Estimates, from a fitted model

For each compound: ML-estimated direct gap [eV]; ML-estimated CTE [ppm/°C]; ML-estimated energy gap [electron-volts]
Na2RhN2 1.0, 22.8, 0.57
LuSeCl 3.9, 13.4, 3.24